| formula | symmetry | method | result |
|---|---|---|---|
| HoCu11Si | C2/m | ML-r2SCAN | mean interband ε2 from 800 to 2500 nm 56.3 |
| AmAlO3 | P-4 | ML-r2SCAN | largest shear d 5.8 pC/N |
| BaBeHgSe4 | C2 | ML-r2SCAN+rVV10 | minimum lattice thermal conductivity 0.367 W/(m K) |
| Rb3VO2S2 | Fmm2 | ML-r2SCAN + SOC | conduction spin splitting coefficient α 0.0555 eV Å |